Values estimated by a neural network for possibly hypothetical materials

monoclinic O9 Si3 Ta1 Tl1 (P2$_1$/c)
functional: ML-r²SCAN shifted to the HSE06 gap
refractive index at long wavelengths: 1.76

monoclinic Al12 Co2 Hf3 Mn1 (Cm)
functional: ML-DFT (r2SCAN)
size of the spin polarisation at Fermi level: 0.6 %